{"formula": "MnFr3F7", "sg": "P4/mbm", "xc": "ML-r²SCAN+U", "single-crystal elastic constant C44 [GPa]": 14.1}
{"formula": "CaAsTe3", "sg": "P-31m", "xc": "ML-r²SCAN+rVV10", "single-crystal elastic constant C44 [GPa]": 8.8}
{"formula": "NiFeZr2", "sg": "Amm2", "xc": "ML-r2SCAN meta-GGA", "single-crystal elastic constant C44 [GPa]": 32.8}
{"formula": "Y2Zn6Sr", "sg": "P4/mmm", "xc": "ML-r2SCAN meta-GGA", "single-crystal elastic constant C44 [GPa]": 36.3}
{"formula": "Zn3Mn", "sg": "I4/mmm", "xc": "ML-r2SCAN meta-GGA", "single-crystal elastic constant C44 [GPa]": 74.3}
{"formula": "BaVCd3Fe3O11", "sg": "P-1", "xc": "ML-r²SCAN+U", "single-crystal elastic constant C44 [GPa]": 35.6}
{"formula": "YHfSiIr2Pb2", "sg": "Im-3", "xc": "ML-r2SCAN meta-GGA", "single-crystal elastic constant C44 [GPa]": 39.2}
{"formula": "OsRh6Ge", "sg": "P4/mmm", "xc": "ML-r2SCAN meta-GGA", "single-crystal elastic constant C44 [GPa]": 171.3}